# Neural-network predictions for real and hypothetical materials (not simulated directly)

At the ML-r²SCAN+U level, triclinic VCr2Sn2H2CO8 in #2 shows a shear modulus G of 29 GPa.

At the ML-PBEsol+U level, monoclinic Ru3O4F2 in #8 shows a static dielectric constant of 24.

According to ML-DFT-r2SCAN, monoclinic HfV5Se6 in #12 has an incompressibility of 80 GPa.

According to ML-r²SCAN+rVV10, P21/c Pt5Se4(001) on Fm-3m HoS(100) (remark: this method failed a lab check) has an interfacial work of separation of 1.9 J/m2.